These calculated values have been blurred a little, so none is exact.

We consider the B_N–B_N center in hexagonal BN, for which the approximate HSE06 binding energy Eb (B_N (q = -1) + B_N (q = -1) -> (B_N–B_N) (q = -2), > 0 is attractive) is 1.11 eV.
Approximate HSE06 predicts the binding energy Eb (Fermi energy at the conduction band edge, > 0 is attractive) for the In_Hf–In_Hf center in monoclinic HfO2 to be about -0.04 eV.
The entry for the P_Si–Vac_Si center in 3C-SiC (remark: P_Si–v_Si can rearrange into a lower defect; v_Si can rearrange into a lower defect) records the approximate HSE06 binding energy Eb (Fermi energy at the conduction band edge, > 0 is attractive) as 0.8 eV.
Approximate PBE0 predicts the binding energy Eb (Si_Hf (q = -1) + Ta_Hf (q = 0) -> (Si_Hf–Ta_Hf) (q = -1), > 0 is attractive) for the Si_Hf–Ta_Hf center in orthorhombic HfO2 (hafnium oxide) (No. 29) to be about 0.66 eV.
System: the La_Hf–Ta_Hf center in ferroelectric orthorhombic HfO2 (remark: some electrons of La_Hf–Ta_Hf(-6) may be the host's own; La_Hf–Ta_Hf(-6) may not be converged; some electrons of Ta_Hf(-5) may be the host's own; Ta_Hf(-5) may not be converged); functional: approximate HSE06; binding energy Eb (Fermi energy at the conduction band edge, > 0 is attractive): -0.50 eV.
